Estimates, from a fitted model

# ML-estimated static relative permittivity; ML-estimated volume per atom [Å³]; ML-estimated bulk modulus K [GPa]; ML-estimated high-frequency dielectric constant; ML-estimated highest phonon frequency [cm⁻¹]
Ni3Ag4GeF14 7.3 12.8 69 2.4 598
PrRe3H6O15 7.4 13.0 31.4 3.2 2137
Si3(BiS3)4 27.9 24 32.4 9 579
KSmC3S8 9.1 23 19.2 4.4 1181
Sr2SiGeO6 (Fm-3m) 16.6 10.6 209 3.7 827
Ba2TbNbCe0.0171Pr0.0009O6.036 41.2 15.2 144 4.5 804
Ba11Mg2P2N12 18.9 22 51 5.8 909
AgBa2O6Re 24.2 14.9 103 5.5 843
AuTiTaO6 33.8 11.9 175 5.8 857
CeTlO3 22.0 15.1 136 5.6 566
Ca3Sr2Ta4O15 34.6 13.2 125 4.0 911
Al0.37Ga0.63N 9.5 11.1 203 4.7 757
YAgMo2WO11 12.4 13.3 98 4.6 962
CeGa5IO11 13.0 12.9 122 3.6 855
CaHf0.39Ti0.61O3 (Pm-3m) 157 12.0 160 4.8 796
K3InW3O12 8.7 17.2 40.0 3.0 1007
LiBaCsV2O7 10.0 16.6 36.0 3.2 971
CWO5 16.4 13.1 34.3 3.9 1660
Eu8Gd4Ti6S29 24.4 21 76 10 393
Ba2NbIn0.98Sc0.02La0.036O6.05 (Fm-3m) 31.1 14.3 149 4.5 798
ZrCoO3 18.3 11.2 172 4.5 678
CdSi2(YO4)2 10.5 12.4 141 3.2 964
Ba2Gd0.6Ho0.4NbCe0.018O6.04 40.8 15.2 140 4.6 777
RuCO4 10.2 11.1 74 6.0 1458
Cr3GaDy4O12 16.6 11.2 198 4.4 714
ErBePO (R-3m) 15.4 14.3 130 7.1 669
CuNi2(NO4)2 6.3 11.0 58 3.4 1406
CsCClO 5.1 26 12.0 2.3 1633
Gd2BaSe4O12 11.1 15.5 51 3.6 845
NaBr0.94F0.06 6.2 26 21.5 2.6 162
Tb2Ho4S3O6 14.0 16.4 124 4.6 490
Li3Ga2SbP2 14.6 19.1 46.5 9 405